Surrogate-model predictions

hexagonal Ti2GaC (0001)/cubic Ta (110) interface
functional: ML-r²SCAN+rVV10
work of separation: 4.85 J/m²

tetragonal InBi (001)/tetragonal Cr5B3 (001) interface
functional: ML-r²SCAN+rVV10
work of separation: 2.37 J/m²